Neural-network predictions.

Compound	Symmetry	Method	Reflectance at 450 nm [%]
Co6IrPt5	P4/mmm	ML-r2SCAN	64.2
rhombohedral Sc₈GeAs₃Se₄	R-3m, no. 166	ML-r2SCAN	33.0
rhombohedral ZrNbCuTe₉	R3m, no. 160	ML-r²SCAN+rVV10	42.3
tetragonal NGe₄In₆	I-42m, no. 121	ML-r2SCAN	49.8